Estimates for ideal, clean interfaces

Within estimated r²SCAN+rVV10, cubic ScPd3(100) on top of rhombohedral CuInO2(11-20) (remark: this method failed a lab check: work of separation) is found to have a work of separation of 2.69 J/m².